Estimates, from a fitted model

Columns: ML-estimated E_g [eV]; ML-estimated linear thermal expansion coefficient [10⁻⁶ K⁻¹]; ML-estimated Debye temperature [K]; ML-estimated shear modulus [gigapascals]
Ga1.3Fe0.7O3: 2.6, 9, 585, 81
Sn0.11Ca0.89Se: 2.8, 16, 294, 32.6
ReC5ClO5: 3.2, 16, 207, 8.0
MnZn(AlN2)2: 2.1, 4.5, 631, 86
NbBi6BS6O7: 1.6, 13, 223, 25.0
BaAl1.9Ga0.1S6: 3.3, 13, 272, 17.8
AgSbSnSe3: 0.9, 17, 170, 14.8
CsZrK0.08Na0.92Te3: 1.0, 27, 139, 10.0
NaIn0.97Al0.03S2: 2.7, 18, 303, 28.9
K4Zr2.94Ti0.06Te16: 0.9, 24, 159, 11.7
Si0.95Ge0.05SbTe3: 0.58, 15, 177, 14.2
SbWO5PbCl: 3.1, 13, 226, 23.3
SmKNi0.12Te1.88 (#166): 1.6, 20, 178, 17.1
Rh2W0.2Mo0.8O6: 0.8, 6.9, 459, 74
RbHo(CO3)2: 5.9, 19, 335, 25.8
Ga3AsSe3: 1.8, 9, 257, 26.5
BaGeSe3: 2.0, 15, 183, 14.1
NdYbSe2.7O0.3: 1.4, 12, 221, 31.4
CsSmGeS4: 3.2, 18, 197, 13.6
Li2ZnSnS3.7Se0.3 (#7): 2.7, 10, 305, 18.5
EuAg2SiSe4 (#40): 2.0, 13, 173, 16.0
TaCo3O4: 1.7, 10, 421, 71
Li3.9Ag0.1TeS5: 2.0, 22, 284, 15.0
KW2I9: 1.0, 26, 106, 6.8